Machine-learning estimates for known or invented materials.

Compound; Space group; Case; Functional; Remark; Result
Ru; P6₃/mmc, hexagonal; dilute Mo impurity; ML-r²SCAN; -; heat of solution from its element -0.24 eV
Cu₃Au (111) in contact with wurtzite-type AlN (10−10); -; -; ML-r2SCAN+rVV10 with HSE06 band edges; -; electron barrier 3.20 eV
HfPtGe; F-43m, cubic; -; ML-DD-RSH-CAM with spin-orbit coupling; -; predicted band gap 1.33 eV
SrYAlTiO₆; R3, rhombohedral; -; ML-HSE06; -; electronic permittivity 4.21
Rh deposited on 3C-SiC (001); -; -; ML-r2SCAN with HSE06 band edges; this method failed a lab check; electron barrier 0.84 eV
InVO₃; R-3, rhombohedral; -; ML-r2SCAN+rVV10; without LO-TO splitting; highest zone-center phonon 657 cm-1
PdTi on amorphous Al2O3; -; -; ML-r²SCAN; a learned potential made the glass; unrelaxed work of separation 2.48 J/m²
amorphous Zn68Si32 oxide; -; -; ML-r2SCAN+rVV10; a learned potential made the glass; Young's modulus 81 GPa
FeSb₅O₁₂; P-1, triclinic; N_O center; ML-r2SCAN with HSE06 band edges; further charges may be stable; transition level above valence band (0/-1) 0.86 eV
KTaO₃/Ca₀.₅Pb₀.₅SnO₃ interface, pseudomorphic on Sr₀.₅Ca₀.₅ZrO₃(001); -; -; an ML model of a dielectric-dependent hybrid + spin-orbit coupling; this method failed a lab check; hole barrier from the first layer into the second -0.55 eV
amorphous Se63Ta37 oxide; -; -; ML-HSE06; a learned potential made the glass; predicted gap with tail states 4.23 eV
Cs2ThUS6; Fm-3m; Th vacancy; ML-r2SCAN+rVV10 with HSE06 band edges; further charges may be stable; transition level above valence band (0/-1) 1.00 eV
Ga₃TiN₄; P6₃mc, hexagonal; -; ML-r²SCAN; -; shear modulus 86 GPa
ScSn2Bi3; R-3m; (10-11) surface; ML-RPBE; -; adsorption energy of C by RPBE 3.83 eV
NbMnC; Cmcm, orthorhombic; interstitial C diffusion, path: the easiest; ML-r2SCAN on a learned potential's paths; -; migration barrier 1.75 eV
LaNiCuP₂; I-4m2, tetragonal; -; ML-r²SCAN; -; predicted band gap 0.00 eV